ML-r²SCAN gives Ag2ZnAuSn4 [I-4] a shear modulus of elasticity of 14.3 GPa.
ML-r²SCAN gives K5 N5 O1 Ti3 [Ima2] a shear modulus of elasticity of 24.2 GPa.